Estimated by a model fitted to DFT

| formula | theory | remark | result |
|---|---|---|---|
| Pt(111) (Fm-3m) with a Zr2Se(010) (Pnnm) overlayer | surrogate r2SCAN+rVV10 | - | work per unit area to separate the interface into two free surfaces 4.62 J/m2 |
| HfTe3(001) (P21/m) with a Ba3SnO(100) (Pm-3m) overlayer | surrogate r2SCAN+rVV10 | - | work per unit area to separate the interface into two free surfaces 1.51 J/m2 |
| Al-terminated AlB2(0001) covered by W(110) | surrogate r2SCAN+rVV10 | this method has passed no lab check, and failed one on pairs that react | reversible work per unit area to separate the interface into two free surfaces 4.87 J/m2 |
| Sc3InN(110) (Pm-3m) with a ZrSi(010) (Cmcm) overlayer | surrogate r2SCAN+rVV10 | - | work per unit area to separate the interface into two free surfaces 1.88 J/m2 |
| Pt(100) (Fm-3m) with a NiSi(111) (Pnma) overlayer | surrogate r2SCAN+rVV10 | - | work per unit area to separate the interface into two free surfaces 4.82 J/m2 |
| La(001) on TiSi(001) (FeB structure) | surrogate r2SCAN+rVV10 | this method has passed no lab check, and failed one on pairs that react | reversible work per unit area to separate the interface into two free surfaces 2.32 J/m2 |
| AgLaOS(001) (P4/nmm) with a PrH2(110) (Fm-3m) overlayer | surrogate r2SCAN+rVV10 | this method failed a lab check: work of separation | work per unit area to separate the interface into two free surfaces 1.8 J/m2 |
| P63/mmc Ti2GaN(0001) on Fd-3m LuIr2(110) | surrogate r2SCAN+rVV10 | - | work per unit area to separate the interface into two free surfaces 5.28 J/m2 |
| SrSn(111) (Cmcm) with a Cd(10-11) (P63/mmc) overlayer | surrogate r2SCAN+rVV10 | - | work per unit area to separate the interface into two free surfaces 1.2 J/m2 |
| Pb(001) on CoSi(110) (FeSi structure) | surrogate r2SCAN+rVV10 | this method has passed no lab check, and failed one on pairs that react | reversible work per unit area to separate the interface into two free surfaces 1.25 J/m2 |
| CdSe(0001)A (P63mc) with a BiF3(100) (Pnma) overlayer | surrogate r2SCAN+rVV10 | - | work per unit area to separate the interface into two free surfaces 0.58 J/m2 |
| Ti3AlN(110) (Pm-3m) with a BaMoO3(100) (Pm-3m) overlayer | surrogate r2SCAN+rVV10 | - | work per unit area to separate the interface into two free surfaces 4.39 J/m2 |